{"compound": "monoclinic Sc2Ga2Al3", "space_group": "C2/m, no. 12", "method": "ML-DFT (r2SCAN)", "estimated band gap [eV]": 0.00}
{"compound": "I-4 ZnGa2S4(100) on I41/amd In2S3(001)", "method": "ML-r²SCAN+rVV10 with HSE06 band edges", "valence offset (film less substrate) [eV]": -0.56}
{"compound": "Ba0.5Ca0.5SnO3/LaScO3 on Ba0.5Sr0.5ZrO3(001)", "method": "an ML model of a dielectric-dependent hybrid+SOC", "remark": "this method failed a lab check", "electron barrier from the first layer into the second [eV]": 3.03}
{"compound": "Nb3GaSi5", "space_group": "Pnma", "system": "(230) surface", "method": "ML-DFT (r2SCAN)", "work function [eV]": 4.36}
{"compound": "monoclinic PbGaN", "space_group": "C2/m, no. 12", "method": "ML-r²SCAN+rVV10", "plasma frequency [eV]": 4.18}
{"compound": "orthorhombic TmLuGa", "space_group": "Pnma, no. 62", "system": "(210) facet", "method": "ML-DFT (r2SCAN)", "surface energy [J/m²]": 1.25}
{"compound": "P4/nmm BiOF(001) grown on P4/nmm BiOF(001), fit 2", "method": "ML-r²SCAN+rVV10", "remark": "this method failed a lab check", "work of separation [J/m²]": 0.54}
{"compound": "monolayer PdS2 on NiSi2(111)", "method": "ML-r²SCAN+rVV10", "unrelaxed work of separation [J/m²]": 1.06}